Throughout this document, values are a machine-learned model's estimates of what the named functional would produce, not calculations or measurements. Some random noise has been added.

What does estimated r2SCAN give for the solute segregation energy (energy with the dopant at its preferred interface site less that with it in the semiconductor) of the amorphous HfO2/Si(001) interface with an interstitial Fe atom (remark: an idealized interface; a learned potential made the glass)? 0.2 eV.
Estimated neutral-pair binding energy (positive when the pair is more stable than its separate neutral parts) for Al on the Te sublattice next to substitutional Cd on the Te site in monolayer MoTe2 (estimated HSE06): 0.92 eV.
Checked the estimated r2SCAN segregation energy (dopant energy at the best interface site minus that inside the semiconductor) for Te at a site normally held by Si in the interfacial region of TiGe2/Si(111) (remark: an idealized interface) and got -1.2 eV.
As for a defect pair in MgO (Fm-3m) with a single Zr interstitial next to a single Zr atom replacing Mg, the neutral binding energy (referenced to the two isolated neutral defects, positive if pairing is favoured) with estimated HSE06 comes out at 2.29 eV.
For reference, the estimated HSE06 binding energy (neutral pair relative to its separate neutral parts, positive if bound) for the first-neighbour pair formed by substitutional Zr on the Ga site and interstitial Hf in GaN (P63mc) is 0.0 eV.
The short answer is that the estimated r2SCAN relaxed separation work for B-ended HfB2(0001) (aluminium diboride structure) covered first with Cl at a coverage of 0.81 ML and then with Al3Sc(111) (remark: not checked against measurements) is 0.29 J/m².
If you need the impurity-modified work of separation for In(101) on Co2Si-type Ni2Si(210) with C impurities at 1.3e15 cm⁻² where the two meet (remark: not checked against measurements), estimated r2SCAN gives about 0.8 J/m2.
